ML-r2SCAN+rVV10 with HSE06 band edges gives cubic V(111)/tetragonal NaMgAs(001) (remark: this method failed a lab check) an n-type Schottky barrier of -0.02 eV. ML-r2SCAN+D4 gives rhombohedral BiGaCdSe (No. 160) a predicted band-gap energy of 0.00 eV. ML-DFT (r2SCAN) predicts that trigonal VOI2Br (No. 162) (remark: without LO-TO splitting) has a highest optical phonon frequency at Γ of 632 1/cm. ML-DFT (r2SCAN) predicts that monoclinic NbLaBaSi2O9 (No. 4) has an effective mass of holes of 5.7 m₀. an ML model of a learned potential gives amorphous Si54Sr28Mg18 oxynitride with 35% N a density of 3.35 g/cm3. ML-r2SCAN+U gives a (010)-oriented surface of monoclinic MnCs2HO4 (No. 7) (from the bulk band edges) an E_vac − E_VBM of 4.44 eV. ML-hybrid DFT (HSE06) gives cubic Ge5Si3O16 (No. 215) a predicted band-gap energy of 6.07 eV. ML-DFT (r2SCAN) gives cubic BaCaP3Pd4 (No. 217) a K0 of 100 GPa. ML-r2SCAN0 predicts that tetragonal LuInB2O6 (No. 120) (remark: without LO-TO splitting) has a highest optical phonon frequency at Γ of 1290 1/cm. ML-hybrid DFT (HSE06) gives orthorhombic pentasodium aluminate (No. 59) an ε(0) of 6.26. ML-DD-RSH-CAM predicts that substitutional Si on the Al site in cubic Al3InSb4 (No. 215) (remark: further charges may be stable) has an ε(+1/0) − Ev of 1.50 eV. ML-r2SCAN+U gives triclinic Mo2CrLiS8 (No. 2) a CBM effective mass of 3.0 m₀. ML-r2SCAN+rVV10, without spin-orbit coupling, averaged at 300 K, over all directions predicts that rhombohedral OsHo6O12 (No. 148) has a direction-averaged hole mass of 5.8 m₀. ML-DFT (r2SCAN) gives CsRbNa2Ag2Se2I2 (R3) an optical dielectric constant calculated with r2SCAN of 4.04. ML-r2SCAN+rVV10 gives a film of hexagonal Nd(0001) on cubic ZnS(110), coincidence cell 2 (remark: this method failed a lab check) an ideal work of separation of 2.05 J m-2. ML-r2SCAN+rVV10 predicts that orthorhombic Zn3BaO4 (No. 40) has an effective mass of holes of 2.12 m₀.